Surrogate-model predictions

- 4H-SiC, H_i defect immediately neighbouring Ag at a site normally held by Si: surrogate HSE06 binding energy for all-neutral constituents 3.17 eV
- HfZrO4 (space group Pc), Ba on Hf's site next to Si on Hf's site, an ordered alloy: ML-HSE06 neutral binding energy 1.78 eV
- 2H-WS2 (space group P63/mmc), first-neighbour pair formed by the P-on-S substitution and Ca occupying one W site: estimated HSE06 complex binding energy, Ca_W(-1) + P_S(-1) → Ca_W–P_S(-2) -0.17 eV
- bulk hexagonal BN, W at a site normally held by B immediately neighbouring interstitial H: ML-estimated HSE06 (remark: shallow levels aren't counted) +2/+1 thermodynamic level below the CBM 3.93 eV
- germanium, P-on-Ge substitution directly beside the Zn_Ge substitutional defect: ML-estimated HSE06 binding energy associated with P_Ge(+1) + Zn_Ge(-2) → P_Ge–Zn_Ge(-1) 0.9 eV
- TiO2 (space group P42/mnm), vanadium migration by the interstitial mechanism, rutile, charge +2: ML-DFT-r2SCAN migration barrier 1.58 eV
- wurtzite GaN, vacant Ga site directly beside interstitial Cu: estimated HSE06 binding energy (positive if they attract) (between neutral defects) 5.36 eV
- wurtzite AlN (space group P63mc), Ca at a site normally held by Al adjacent to the Ga-on-N substitution: ML-estimated HSE06 stabilization energy of the pair in Ca_Al(0) + Ga_N(+4) → Ca_Al–Ga_N(+4) 2.94 eV
- bulk 2H-WSe2, K replacing a W atom next to Mo in place of one W atom: ML-HSE06 (remark: shallow levels aren't counted) (-3/-4) level measured from the valence band maximum 1.37 eV
- zinc-blende ZnTe, Si on interstitial sites in the -2 charge state: ML-HSE06 migration energy 0.84 eV
- zinc-blende InP, La on In's site next to interstitial H: estimated HSE06 (remark: shallow levels aren't counted) E(+1/-1) − E_VBM 1.34 eV
- InGaZnO4 (space group P2/m), first-neighbour pair formed by Cd substituting for Ga and Ge at a site normally held by Ga, an ordered alloy: surrogate HSE06 (remark: shallow levels aren't counted) ε(+1/0) referenced to the valence band edge 0.31 eV
- monoclinic HfO2 (space group P21/c), Al on Hf's site next to P on O's site: surrogate HSE06 binding energy in the neutral charge state 3.36 eV
- periclase (MgO), Ga atom occupying a Mg site paired with Se substituting for O: estimated HSE06 complex binding energy with E_F at the valence band's top -0.83 eV
- α-BeO, B on the Be sublattice and Zn on the Be sublattice side by side: surrogate HSE06 (remark: shallow levels aren't counted) energy of the -1/-3 transition below the conduction band bottom 1.26 eV
- α-quartz GeO2 (space group P3121), single K interstitial paired with substitutional Li on the Ge site at nearest-neighbour distance: surrogate HSE06 (remark: shallow levels aren't counted) ε(0/-1) above the valence band maximum 2.63 eV
- β-Si3N4, Re on the Si sublattice immediately neighbouring Sc on the Si sublattice: ML-HSE06 (remark: shallow levels aren't counted) transition level below conduction band (+1/0) 4.22 eV
- baddeleyite (ZrO2), niobium atom occupying a zirconium site beside chlorine substituting for oxygen: ML-HSE06 pair binding energy at total charge 0 0.64 eV
- α-Al2O3, Sn replacing an Al atom next to a Cu interstitial: ML-predicted HSE06 complex binding energy, Sn_Al(+1) + Cu_i(+2) → Sn_Al–Cu_i(+3) -0.9 eV
- zincite (ZnO), Zn_i-Zn_i pair: ML-estimated HSE06 energy released by the reaction Zn_i(+2) + Zn_i(+2) + 2 e⁻ → Zn_i–Zn_i(+2) -0.53 eV
- diamond, Hf_C-C_i pair: surrogate HSE06 binding energy evaluated at the conduction band's bottom 3.81 eV
- hexagonal La2O3, interstitial K atom adjacent to substitutional Te on the O site: ML-predicted HSE06 binding energy (Fermi level at the conduction band's bottom) 0.38 eV
- silicon, substitutional Pd on the Si site directly beside the Au_Si substitutional defect: ML-estimated HSE06 binding energy (positive if they attract) (Au_Si(-1) + Pd_Si(0) → Au_Si–Pd_Si(-1)) 1.59 eV
- Si2N2O, Co interstitial [+2], orthorhombic: ML-estimated r2SCAN migration barrier 0.41 eV
- alpha-quartz SiO2 (space group P3221), S on O's site next to interstitial N: ML-predicted HSE06 binding energy for S_O(+1) + N_i(+2) → S_O–N_i(+3) 0.4 eV
- Ta (space group Im-3m), vacancy-mediated Sr diffusion, bcc, on Ta's site, paired with a vacancy of Ta: ML-predicted r2SCAN rate-limiting migration barrier 1.24 eV
- cuprite Cu2O, Zr in interstitial configuration in charge state +4: ML-predicted HSE06 energy barrier for diffusion (excluding formation) 1.11 eV
- hafnon, HfSiO4, As on the O site paired with a O vacancy in charge state -1: ML-predicted r2SCAN energy barrier for diffusion (excluding formation) 3.93 eV
- litharge-type SnO, +2 state of Si_int: ML-r2SCAN migration barrier 1.1 eV
- zinc-blende GaP, complex of a Ca_Ga substitution and the P vacancy: ML-predicted HSE06 equilibrium binding energy at the valence band's top 1.83 eV
- zircon, ZrSiO4, 1NN complex of the Zr vacancy with one Nb atom in place of a host Zr atom: estimated HSE06 binding energy (positive if they attract) (Nb_Zr(+1) + v_Zr(0) → Nb_Zr–v_Zr(+1)) 0.25 eV
- bixbyite Sc2O3, Ca on Sc's site next to Ti on Sc's site: ML-predicted HSE06 binding energy (positive if they attract) (Fermi level at the conduction band's bottom) -0.17 eV